Surrogate-model predictions

When Lu in interstitial configuration in charge state +3 in TiO2 (anatase) is calculated with ML-estimated HSE06, the migration energy is 1.52 eV.
When Ge migration by the interstitial mechanism in AlN (space group P63mc) (wurtzite, charge +2) is calculated with ML-estimated HSE06, the migration barrier is 1.06 eV.
When Sr_Ga bound to a nearest-neighbour Ga vacancy [-4] in wurtzite GaN is calculated with ML-HSE06, the migration barrier is 2.62 eV.
When Fe(i) [+1] in monoclinic HfO2 is calculated with ML-estimated r2SCAN, the rate-limiting migration barrier is 2.86 eV.
When vacancy-mediated Li_C (V_C partner) [-3] in SiC (4H) is calculated with ML-r2SCAN, the diffusion barrier is 4.1 eV.
When S on the O site paired with a O vacancy with charge -2 in Sc2O3 (space group Ia-3) (bixbyite) is calculated with ML-HSE06, the long-range migration barrier is 3.46 eV.
We ran ML-estimated r2SCAN on Be migration by the interstitial mechanism in ZnTe (space group F-43m) (zinc-blende, charge +2) and found that its hopping barrier for long-range diffusion is 0.52 eV.
When Au migration by the interstitial mechanism in WSe2 (space group P63/mmc) (bulk 2H, charge -1) is calculated with estimated r2SCAN, the hopping barrier for long-range diffusion is 1.14 eV.